Machine-learning estimates, not calculations

{"compound": "Cu3Al(100)/Rb2Te(111) interface", "method": "ML-r2SCAN+rVV10", "remark": "this method failed a lab check: work of separation", "work of separation [J/m²]": 0.46}
{"compound": "Nb4O5(201)/RbTmO2(0001) interface", "method": "ML-r2SCAN+rVV10", "remark": "this method failed a lab check: work of separation", "work of separation [J/m²]": 0.35}
{"compound": "P4/mmm MnPt(110) on P63/mmc Be(0001)", "method": "ML-r2SCAN+rVV10", "work of separation [J/m²]": 3.76}
{"compound": "Ta(100)/K2PtS2(001) interface", "method": "ML-r2SCAN+rVV10", "remark": "this method failed a lab check: work of separation", "work of separation [J/m²]": 0.36}